- Hg$_{2}$TeO (space group Cm), (110) surface plane: ML-r²SCAN+rVV10 surface energy 0.27 J/m²
- ML BiOI on a NiTe$_{2}$ electrode: ML-r²SCAN+rVV10 unrelaxed work of separation 0.24 J/m²